| Compound | Theory | Remark | Dielectric constant κ (static) |
|---|---|---|---|
| amorphous Ge44In35Ga15Zn6 oxide | ML-DFT-r2SCAN | a learned potential made the glass | 11.5 |